Within ML-r2SCAN+rVV10 with HSE06 band edges, Mo(110) bonded to MgAl$_2$O$_4$(001) is found to have an electron Schottky barrier of 2.84 eV.
Within ML-r2SCAN+rVV10 with HSE06 band edges, W(110) bonded to Sc$_2$O$_3$(110) is found to have an electron Schottky barrier of 1.75 eV.